Estimated by a model fitted to DFT

| Formula | Symmetry | System | Theory | Result |
|---|---|---|---|---|
| 4H-SiC | P6_3mc | (F_i–Mg_C) defect complex | surrogate DFT-HSE06 | E_bind (positive if bound) for Fermi energy at mid-gap 1.53 eV |
| baddeleyite-type HfO2 | - | (Ta_Hf–Sc_Hf) defect complex | surrogate DFT-HSE06 | E_bind (positive if bound) for (Sc_Hf–Ta_Hf)• from Sc_Hf× + Ta_Hf• 0.07 eV |
| ZB GaAs | - | (V_Ga–Ta_Ga) defect complex | ML-DFT-HSE06 | E_bind (positive if bound) for neutral pair from neutral constituents 2.21 eV |
| α-Al2O3 | - | (Si_O–Fe_Al) defect complex | ML-estimated DFT-HSE06 | E_bind (positive if bound) for (Fe_Al–Si_O)′′′ from Fe_Al′ + Si_O′′ 0.17 eV |
| diamond cubic Si | - | vanadium interstitial paired with a zinc substitutional | ML-DFT-HSE06 | E_bind (positive if bound) for Fermi energy at mid-gap 1.96 eV |
| m-ZrO2 | - | (V_Zr–Y_Zr) defect complex | ML-estimated DFT-HSE06 | E_bind (positive if bound) for (Y_Zr–V_Zr)′′′ from Y_Zr′ + V_Zr′′ 0.07 eV |
| monoclinic Ga2O3 | - | (Sc_Ga–Be_Ga) defect complex | ML-estimated DFT-HSE06 | E_bind (positive if bound) for (Be_Ga–Sc_Ga)′ from Be_Ga′ + Sc_Ga× 0.11 eV |